Estimates, from a fitted model

# ML-estimated refraction index; ML-estimated atomic volume Ω [Å³]; ML-estimated Debye temperature θ_D [kelvin]
P3221 C10In6Pb | 2.61, 16.36, 272
W0.06Cr0.94PbO4 | 2.40, 14.73, 242
CaGe2HfO7 | 1.80, 13.04, 432
LaO4S | 1.74, 13.19, 409
Ca0.94Ba0.06N2 | 2.08, 13.68, 416
As2I8Nb2O7Tb6 | 2.58, 24.6, 192
SrI2(H2O)2 | 1.81, 18.09, 187
Hg(NH3)2Cl2 | 1.74, 12.53, 211
LiAgSO4 | 1.64, 12.25, 307
GeLiO4Y | 1.79, 12.36, 500
ClNSn | 2.22, 19.07, 260
F3LiMg | 1.39, 9.81, 634
Mg3O12Si2Sr3Ti | 1.78, 12.64, 540
BiP5O14 | 1.71, 13.00, 412
C2 EuO7Si2Zr | 1.76, 12.95, 491
CaLi2Mo2O8 | 1.80, 13.66, 383
Cs2CaGeO4 | 1.73, 19.60, 258
S3ScSm | 2.77, 21.4, 325
Y0.85In0.15BiO3 | 2.28, 15.22, 324
FInO10Rb2Si4 | 1.57, 14.90, 426
Yb2Sn1.8Ti0.2O7 | 2.02, 12.22, 479
Ba3Zr3S2F30 | 1.40, 15.13, 235
F6GeNi | 1.47, 11.79, 418
ordered K1.5Rb0.5SO4 | 1.50, 15.86, 309
HgC2P2 | 2.31, 21.9, 174
SeI4 | 3.19, 40.2, 103
CsAlTi0.9Ta0.1O4 | 1.73, 17.41, 359
C6FeN6Rb3 | 1.57, 19.32, 235
F6Ni2Sr | 1.46, 13.17, 383
AgNdS2 | 2.76, 22.3, 249
Sr0.95Ca0.05MnO3 | 2.47, 11.53, 512
As2O9Re2 | 2.09, 14.00, 285